Surrogate-model predictions

Within estimated r²SCAN, Nb migration by the interstitial mechanism in In2O3 [Ia-3] (bixbyite, charge +2) is found to have a migration barrier of 1.77 eV.
Srᵢ diffusion in wurtzite gallium nitride (2+ charge state) was studied in surrogate r²SCAN, where its migration barrier equals 1.11 eV.
Within surrogate r²SCAN, diffusion of the Ga_Zr-V_Zr complex in tetragonal zirconium dioxide (5- charge state) is found to have a migration barrier of 2.76 eV.
Within surrogate r²SCAN, Oᵢ diffusion in zinc-blende boron arsenide (2- charge state) is found to have a migration barrier of 1.74 eV.
Within ML-estimated r²SCAN, diffusion of the N_F-V_F complex in orthorhombic yttrium fluoride (1+ charge state) is found to have a migration barrier of 0.73 eV.
Pᵢ diffusion in bulk 2H-tungsten diselenide (1- charge state) was studied in ML-r²SCAN, where its migration barrier equals 1.21 eV.
Within estimated r²SCAN, diffusion of the Ga_Al-V_Al complex in zinc-blende aluminum arsenide (3- charge state) is found to have a migration barrier of 1.92 eV.
Within surrogate r²SCAN, Lu migration by the interstitial mechanism in Si2N2O [Cmc21] (orthorhombic, charge +3) is found to have a migration barrier of 1.43 eV.
Nbᵢ diffusion in ordered zinc-blende Si₀.₅Ge₀.₅ (neutral charge state) was studied in ML-predicted r²SCAN, where its migration barrier equals 2.04 eV.
Within estimated r²SCAN, Feᵢ diffusion in diamond-cubic carbon (2+ charge state) is found to have a migration barrier of 1.96 eV.
Within estimated r²SCAN, Reᵢ diffusion in garnet YAG (neutral charge state) is found to have a migration barrier of 1.02 eV.
Within estimated HSE06, Auᵢ diffusion in zircon-type hafnium silicate (3+ charge state) is found to have a migration barrier of 0.99 eV.
Within surrogate r²SCAN, Ru migration by the vacancy mechanism in TiSi2 [Fddd] (C54, on Si's site, paired with a vacancy of Si) is found to have a migration barrier of 1.6 eV.
Diffusion of the Na_Si-V_Si complex in diamond-cubic silicon (1+ charge state) was studied in estimated r²SCAN, where its migration barrier equals 1.86 eV.
Within ML-estimated r²SCAN, As migration by the interstitial mechanism in SnO [P4/nmm] (tetragonal, charge -1) is found to have a migration barrier of 0.97 eV.
Diffusion of the Br_O-V_O complex in α-quartz silica (1+ charge state) was studied in surrogate r²SCAN, where its migration barrier equals 4.44 eV.
Brᵢ diffusion in rutile tin dioxide (1+ charge state) was studied in surrogate r²SCAN, where its migration barrier equals 0.54 eV.
Within estimated r²SCAN, Coᵢ diffusion in 4H-silicon carbide (2+ charge state) is found to have a migration barrier of 2.32 eV.
Ruᵢ diffusion in cuprite copper(I) oxide (3+ charge state) was studied in surrogate r²SCAN, where its migration barrier equals 1.04 eV.
Within estimated HSE06, diffusion of the Cl_O-V_O complex in rock-salt magnesium oxide (3+ charge state) is found to have a migration barrier of 2.22 eV.
Within ML-r²SCAN, Nᵢ diffusion in wurtzite zinc oxide (3+ charge state) is found to have a migration barrier of 1.46 eV.
S migration by the interstitial mechanism in ZnSe [F-43m] (zinc-blende, charge 0) was studied in surrogate HSE06, where its migration barrier equals 0.72 eV.
Within ML-HSE06, Co migration by the interstitial mechanism in AlN [P63mc] (wurtzite, charge +2) is found to have a migration barrier of 1.62 eV.
Within ML-estimated r²SCAN, diffusion of the Ca_Ta-V_Ta complex in WC-type tantalum nitride is found to have a migration barrier of 3.86 eV.